GaK2Li (P4/nmm) / ML-r2SCAN+rVV10 / shear modulus: 4.3 GPa